Estimated by a model fitted to DFT

At the estimated r2SCAN+rVV10 level, rhombohedral LaCuO₃(101̄4) grown on cubic germanium(110) (remark: this method failed a lab check: work of separation) shows a separation work of 2.99 J/m^2.
At the estimated r2SCAN+rVV10 level, Fm-3m Rh(100) on P-31m CaSb2O6(10-12) (remark: this method failed a lab check: work of separation) shows a separation work of 1.74 J/m^2.
According to estimated r2SCAN+rVV10, Pm-3m Ni3Si(100) on Pnma NiSi(011) has a separation work of 4.18 J/m^2.
According to estimated r2SCAN+rVV10, P63/mcm Hf5Si3(10-10) on Fd-3m NdPt2(110) has a separation work of 4.17 J/m^2.
According to estimated r2SCAN+rVV10, cubic holmium monotelluride (100) grown on cubic SmRh(111) has a separation work of 2.01 J/m^2.
At the estimated r2SCAN+rVV10 level, cubic lithium(100) grown on tetragonal Ba₄As₂O(001) (remark: this method failed a lab check: work of separation) shows a separation work of 0.66 J/m^2.
At the estimated r2SCAN+rVV10 level, orthorhombic Cr₃C(010) grown on hexagonal lead iodide (0001) (remark: this method failed a lab check: work of separation) shows a separation work of 1.11 J/m^2.
At the estimated r2SCAN+rVV10 level, tetragonal zirconium dihydride (112) grown on orthorhombic copper selenophosphate (110) (remark: this method failed a lab check: work of separation) shows a separation work of 1.46 J/m^2.
According to estimated r2SCAN+rVV10, orthorhombic ZrPtGe(001) grown on cubic potassium zinc fluoride (110) (remark: this method failed a lab check: work of separation) has a separation work of 1.1 J/m^2.
According to estimated r2SCAN+rVV10, rhombohedral PtCoO₂(011̄2) grown on rhombohedral trinickel diselenide (011̄2) has a separation work of 1.33 J/m^2.
At the estimated r2SCAN+rVV10 level, Pm-3n Nb3Sn(100) on R-3m HgIn(01-12) shows a separation work of 2.3 J/m^2.
At the estimated r2SCAN+rVV10 level, monoclinic Ni₃Sn₄(100) grown on tetragonal Sr₃Ti₂O₇(001) (remark: this method failed a lab check: work of separation) shows a separation work of 1.52 J/m^2.